Estimated by a model fitted to DFT

{"compound": "film of PaN(111) (Fm-3m) on CoPt(001) (P4/mmm)", "method": "ML-estimated r2SCAN+rVV10", "work of separation W_sep [J m-2]": 6.08}
{"compound": "film of ScB12(111) (Fm-3m) on LaRh2(111) (Fd-3m)", "method": "ML-estimated r2SCAN+rVV10", "work of separation W_sep [J m-2]": 4.47}
{"compound": "film of MgAu(110) (Pm-3m) on NbP(101) (I4_1md)", "method": "ML-estimated r2SCAN+rVV10", "work of separation W_sep [J m-2]": 2.08}
{"compound": "film of FePt(001) (P4/mmm) on TlCl(100) (Pm-3m)", "method": "ML-estimated r2SCAN+rVV10", "remark": "this method failed a lab check: work of separation", "work of separation W_sep [J m-2]": 0.48}
{"compound": "TiAl(101) on HfSi2(111) (C49 structure)", "method": "ML-estimated r2SCAN+rVV10", "remark": "this method has passed no lab check, and failed one on pairs that react", "work of separation W_sep [J m-2]": 3.2}
{"compound": "film of Li(110) (Im-3m) on CuGaSe2(110) (I-42d)", "method": "ML-estimated r2SCAN+rVV10", "remark": "this method failed a lab check: work of separation", "work of separation W_sep [J m-2]": 1.55}
{"compound": "I4/mcm W5Si3(110) on Fm-3m Pt(110)", "method": "ML-estimated r2SCAN+rVV10", "work of separation W_sep [J m-2]": 5.16}
{"compound": "film of CuAl2(101) (I4/mcm) on DyCl3(001) (Cmcm)", "method": "ML-estimated r2SCAN+rVV10", "remark": "this method failed a lab check: work of separation", "work of separation W_sep [J m-2]": 0.38}
{"compound": "film of Ta2Te3(20-1) (C2/m) on GaAs(110) (F-43m)", "method": "ML-estimated r2SCAN+rVV10", "remark": "this method failed a lab check: work of separation", "work of separation W_sep [J m-2]": 0.26}
{"compound": "film of SrF2(111) (Fm-3m) on NaYS2(0001) (R-3m)", "method": "ML-estimated r2SCAN+rVV10", "work of separation W_sep [J m-2]": 0.42}
{"compound": "film of Cr3C2(001) (Pnma) on CaGeN2(001) (I-42d)", "method": "ML-estimated r2SCAN+rVV10", "remark": "this method failed a lab check: work of separation", "work of separation W_sep [J m-2]": 3.77}
{"compound": "Pb(001)/LaGaO3(010) interface", "method": "ML-estimated r2SCAN+rVV10", "remark": "this method failed a lab check: a work of adhesion's change between two substrates", "work of separation W_sep [J m-2]": 1.18}
{"compound": "film of Ni3Sn4(100) (C2/m) on TiIr3(110) (Pm-3m)", "method": "ML-estimated r2SCAN+rVV10", "work of separation W_sep [J m-2]": 4.35}
{"compound": "I4/mmm In(101) on P213 RuSi(100)", "method": "ML-estimated r2SCAN+rVV10", "remark": "this method failed a lab check: work of separation", "work of separation W_sep [J m-2]": 2.23}
{"compound": "film of ZrSi2(010) (Cmcm) on Ru(10-10) (P6_3/mmc)", "method": "ML-estimated r2SCAN+rVV10", "work of separation W_sep [J m-2]": 5.34}
{"compound": "film of HoTl(100) (Pm-3m) on NdS(100) (Fm-3m)", "method": "ML-estimated r2SCAN+rVV10", "work of separation W_sep [J m-2]": 1.5}
{"compound": "P6222 NbGe2(10-10) on P41212 Ti5Si4(001)", "method": "ML-estimated r2SCAN+rVV10", "work of separation W_sep [J m-2]": 3.4}
{"compound": "Pbcn Mo2C(010) on Pm-3m TbHg(110)", "method": "ML-estimated r2SCAN+rVV10", "work of separation W_sep [J m-2]": 3.32}
{"compound": "Fm-3m Pt(100) on Pnma Nb2C(201)", "method": "ML-estimated r2SCAN+rVV10", "work of separation W_sep [J m-2]": 5.41}
{"compound": "R-3 Mo3Te4(10-11) on Pbcm TlF(100)", "method": "ML-estimated r2SCAN+rVV10", "remark": "this method failed a lab check: work of separation", "work of separation W_sep [J m-2]": 0.36}
{"compound": "film of MoTe2(001) (P2_1/m) on RbAlF4(100) (P4/mbm)", "method": "ML-estimated r2SCAN+rVV10", "remark": "this method failed a lab check: work of separation", "work of separation W_sep [J m-2]": 0.22}
{"compound": "film of TbMg(110) (Pm-3m) on BiSe2(100) (C2/m)", "method": "ML-estimated r2SCAN+rVV10", "remark": "this method failed a lab check: work of separation", "work of separation W_sep [J m-2]": 2.43}
{"compound": "Au(001)/Ti5Si3(10−10) interface", "method": "ML-estimated r2SCAN+rVV10", "remark": "this method has passed no lab check, and failed one on pairs that react", "work of separation W_sep [J m-2]": 3.24}
{"compound": "film of Ag2BaSnSe4(001) (I222) on BaGeF6(10-10) (R-3m)", "method": "ML-estimated r2SCAN+rVV10", "work of separation W_sep [J m-2]": 0.48}
{"compound": "film of As2SO6(001) (P2_12_12) on Mg2PN3(100) (Cmc2_1)", "method": "ML-estimated r2SCAN+rVV10", "work of separation W_sep [J m-2]": 0.65}
{"compound": "film of Hf(0001) (P6_3/mmc) on Cr5B3(001) (I4/mcm)", "method": "ML-estimated r2SCAN+rVV10", "work of separation W_sep [J m-2]": 5.18}
{"compound": "P21/m Ta2Se3(10-1) on F-43m LiZnP(110)", "method": "ML-estimated r2SCAN+rVV10", "remark": "this method failed a lab check: work of separation", "work of separation W_sep [J m-2]": 0.42}
{"compound": "film of Ir(111) (Fm-3m) on Sc5Ge3(10-11) (P6_3/mcm)", "method": "ML-estimated r2SCAN+rVV10", "work of separation W_sep [J m-2]": 3.98}
{"compound": "La(001) on BaO-ended BaZrO3(001) (cubic perovskite structure)", "method": "ML-estimated r2SCAN+rVV10", "remark": "this method failed a lab check: a work of adhesion's change between two substrates", "work of separation W_sep [J m-2]": 1.09}
{"compound": "film of ZrIr3(110) (Pm-3m) on NbIr(100) (P4/mmm)", "method": "ML-estimated r2SCAN+rVV10", "work of separation W_sep [J m-2]": 7.29}
{"compound": "film of Mo2N(001) (I4_1/amd) on ScNiSb(100) (F-43m)", "method": "ML-estimated r2SCAN+rVV10", "remark": "this method failed a lab check: work of separation", "work of separation W_sep [J m-2]": 2.69}
{"compound": "film of LuMg(100) (Pm-3m) on PtAs2(100) (Pa-3)", "method": "ML-estimated r2SCAN+rVV10", "remark": "this method failed a lab check: work of separation", "work of separation W_sep [J m-2]": 3.11}